Estimates, from a fitted model

# ML-estimated forbidden gap [eV]; ML-estimated Debye temperature Θ_D [K]; ML-estimated formation enthalpy [eV/atom]; ML-estimated average atomic volume [Å³/atom]; ML-estimated coefficient of thermal conductivity [W/(m K)]
ScAgAs0.15P1.85Se6 | 1.52, 190, -0.61, 24, 2.1
BaAg2SnS3Se | 1.70, 181, -0.88, 26, 0.48
Be0.23Zn0.77O | 3.97, 506, -2.09, 10.7, 14
Li4.74Fe0.26TeO6 | 2.79, 566, -1.98, 9.2, 3.1
NaTa0.96Nb0.04N2 | 2.11, 463, -1.07, 11.8, 6.9
Nb2Bi1.24Te0.76PbO9 | 2.81, 322, -2.03, 14.0, 1.0
GdI4Tl | 3.21, 105, -1.27, 43, 0.41
DyCsSe2 | 2.99, 203, -1.98, 32, 1.6